Estimated by a model fitted to DFT

[ML-r2SCAN+rVV10] BeO(11−20)–Cu(111) interface (remark: this method failed a lab check: a work of adhesion's change between two substrates): work of separation W_sep = 0.72 J m-2
[ML-r2SCAN+rVV10] P63/mmc Dy(10-10) on P6/mmm ScB2(0001): work of separation W_sep = 4.32 J m-2
[ML-r2SCAN+rVV10] hexagonal Ti5Si3(10-10)/half-Heusler YNiSb(110) junction (remark: this method failed a lab check: work of separation): work of separation W_sep = 2.9 J m-2
[ML-r2SCAN+rVV10] monoclinic SrBi2O4(100)/cubic NaBr(110) junction: work of separation W_sep = 0.34 J m-2
[ML-r2SCAN+rVV10] Os(0001) on MgWO4(010) (wolframite structure) (remark: this method failed a lab check: a work of adhesion's change between two substrates): work of separation W_sep = 1.03 J m-2
[ML-r2SCAN+rVV10] hexagonal Sr(10-10)/TiSi2(001) (Fddd) junction: work of separation W_sep = 1.61 J m-2
[ML-r2SCAN+rVV10] fcc Rh(100)/orthorhombic TiGe2(010) junction: work of separation W_sep = 4.38 J m-2
[ML-r2SCAN+rVV10] hexagonal Ta5N6(0001)/monoclinic MgV2O6(10-1) junction (remark: this method failed a lab check: work of separation): work of separation W_sep = 2.76 J m-2
[ML-r2SCAN+rVV10] hexagonal NiSb(0001)/hexagonal Ru(0001) junction: work of separation W_sep = 3.84 J m-2
[ML-r2SCAN+rVV10] tetragonal Hf2Si(001)/fcc Au(100) junction: work of separation W_sep = 4.46 J m-2
[ML-r2SCAN+rVV10] cubic LuS(100)/C15 NdPt2(110) junction: work of separation W_sep = 2.34 J m-2
[ML-r2SCAN+rVV10] Cu3Au-type PaIr3(100)/cubic CdSe(100) junction (remark: this method failed a lab check: work of separation): work of separation W_sep = 2.11 J m-2
[ML-r2SCAN+rVV10] I4/mmm NbPd3(001) on C2/m Hf2Te(100): work of separation W_sep = 2.87 J m-2
[ML-r2SCAN+rVV10] tetragonal CuAu(110)/orthorhombic NiGe(011) junction: work of separation W_sep = 2.36 J m-2
[ML-r2SCAN+rVV10] monoclinic ZrS3(001)/HfO2(010) (Pbca) junction: work of separation W_sep = 0.29 J m-2
[ML-r2SCAN+rVV10] orthorhombic Y3Ge5(001)/cubic BaO(100) junction (remark: this method failed a lab check: work of separation): work of separation W_sep = 0.8 J m-2
[ML-r2SCAN+rVV10] orthorhombic OsP2(010)/orthorhombic GeF2(101) junction: work of separation W_sep = 0.91 J m-2
[ML-r2SCAN+rVV10] rhombohedral Bi(0001)/hexagonal SrAgP(10-12) junction (remark: this method failed a lab check: work of separation): work of separation W_sep = 0.64 J m-2
[ML-r2SCAN+rVV10] tetragonal Pt3Ge(101)/orthorhombic Cs2P3(001) junction (remark: this method failed a lab check: work of separation): work of separation W_sep = 0.53 J m-2
[ML-r2SCAN+rVV10] monoclinic Nb2Se(100)/cubic PbS(110) junction (remark: this method failed a lab check: work of separation): work of separation W_sep = 1.07 J m-2
[ML-r2SCAN+rVV10] cubic CdSe(111)A/SiO2(101) (I-42d) junction: work of separation W_sep = 1.33 J m-2
[ML-r2SCAN+rVV10] Mg(0001) on BaF2(111) (fluorite structure) (remark: this method failed a lab check: a work of adhesion's change between two substrates): work of separation W_sep = 0.38 J m-2
[ML-r2SCAN+rVV10] Pa-3 PdAs2(110) on F-43m AlSb(110) (remark: this method failed a lab check: work of separation): work of separation W_sep = 1.32 J m-2
[ML-r2SCAN+rVV10] B2 VTc(111)/WC-type ZrTe(10-10) junction: work of separation W_sep = 2.27 J m-2
[ML-r2SCAN+rVV10] Cu2O(111)–W(110) interface (remark: this method failed a lab check: a work of adhesion's change between two substrates): work of separation W_sep = 3.21 J m-2
[ML-r2SCAN+rVV10] R-3m Pt2Te3(0001) on R-3m RbTmS2(0001) (remark: this method failed a lab check: work of separation): work of separation W_sep = 0.29 J m-2
[ML-r2SCAN+rVV10] hexagonal CaIn2P2(10-10)/cubic ZnSe(110) junction: work of separation W_sep = 0.67 J m-2
[ML-r2SCAN+rVV10] cubic YH2(110)/hexagonal Na3Sb(0001) junction (remark: this method failed a lab check: work of separation): work of separation W_sep = 0.81 J m-2
[ML-r2SCAN+rVV10] antifluorite Ir2P(110)/fcc Pd(110) junction: work of separation W_sep = 4.11 J m-2
[ML-r2SCAN+rVV10] hexagonal Zr(10-11)/orthorhombic Ca2SiO4(010) junction (remark: this method failed a lab check: work of separation): work of separation W_sep = 1.55 J m-2
[ML-r2SCAN+rVV10] MoN(10−11)–Au(001) interface (remark: this method has passed no lab check, and failed one on pairs that react): work of separation W_sep = 2.55 J m-2
[ML-r2SCAN+rVV10] cubic AuZn(111)/bcc V(110) junction: work of separation W_sep = 3.49 J m-2